| compound | space group | method | atomisation energy per atom [eV per atom] |
|---|---|---|---|
| CuMnNbS4 | Imma, No. 74 | ML-DFT (r2SCAN) | 4.54 |
| Nd2As4O9 | P-1, No. 2 | ML-DFT (r2SCAN) | 5.21 |
| Ba6NaCa3Ge2Ir6 | C2, No. 5 | ML-DFT (r2SCAN) | 4.34 |
| Sr3Ca4Sb5Rh3Au12 | Cm | ML-DFT (r2SCAN) | 3.82 |
| Sc7Si9C16 | R-3m, No. 166 | ML-DFT (r2SCAN) | 6.45 |
| NaZrBe2P2N | P-1, No. 2 | ML-DFT (r2SCAN) | 4.67 |
| C30H44P2FeS2 | P-1, No. 2 | ML-r²SCAN+rVV10 | 4.51 |
| ZrTaAlC | P-6m2, No. 187 | ML-DFT (r2SCAN) | 6.89 |
| SrYSi2 | Ia-3 | ML-r²SCAN+rVV10 | 4.57 |
| Ca3Ga9Pd3Ru | Pm-3, No. 200 | ML-DFT (r2SCAN) | 3.76 |
| LuCu2In | Fm-3m, No. 225 | ML-DFT (r2SCAN) | 3.95 |
| KPt5Ge2 | Immm, No. 71 | ML-DFT (r2SCAN) | 5.05 |
| Sr2CaHfO6 | Pmn21, No. 31 | ML-r²SCAN+rVV10 | 6.06 |
| Ba9As2Se6 | Pnnm, No. 58 | ML-DFT (r2SCAN) | 4.36 |
| ordered Mg0.75Zn0.25Se | Pmn21, No. 31 | ML-r²SCAN+rVV10 | 3.54 |
| LiLaTi2N4 | Cmcm | ML-DFT (r2SCAN) | 5.86 |
| Ce6Zn3Ga3Fe2Ge2 | P2, No. 3 | ML-DFT (r2SCAN) | 3.81 |
| ScYW2C3 | P1 | ML-DFT (r2SCAN) | 7.16 |
| V7S4O26 | Cmmm, No. 65 | ML-DFT (r2SCAN) | 5.29 |
| Nb12AlInSb2 | Fm-3 | ML-DFT (r2SCAN) | 5.76 |
| Sr2LuGaSnO3 | P4/nmm, No. 129 | ML-DFT (r2SCAN) | 5.26 |
| RbVH2Br8 | P-1 | ML-r²SCAN+rVV10 | 2.71 |
| Mn7(VO4)6 | P-1, No. 2 | ML-DFT (r2SCAN) | 5.56 |
| Pd5Pt3 | Cmmm, No. 65 | ML-DFT (r2SCAN) | 4.73 |